| Formula | Space group | Method | Interband contribution to ε2 at 3 eV |
|---|---|---|---|
| Sc6Al2B | Fm-3m | ML-r²SCAN | 10.8 |